Learned estimates of DFT results for materials that may not exist.

Ti₄Zn₂O (space group Fd3̄m), Zn_Ti + Ti_Zn antisite pair, charge: 0 by ML-r²SCAN => swap energy ΔE_swap for two nearby atoms 1.81 eV
LaOF (space group P4/nmm), Cl_O by ML-r²SCAN with HSE06 band edges (remark: further charges may be stable) => (+/0) defect level above the top of the valence band 5.35 eV
amorphous (ZnO)₀.₄₀₂(SiO₂)₀.₃₈₁(CaO)₀.₁₈₆(P₂O₅)₀.₀₃₁ by ML-r²SCAN (remark: a learned potential made the glass) => dielectric constant κ (static) 8.5
PbHfO3/BiScO3 on PbSnO3(001) by an ML model of a dielectric-dependent hybrid + SOC (remark: this method failed a lab check) => conduction band offset ΔEc (positive if lower in PbHfO₃) -0.08 eV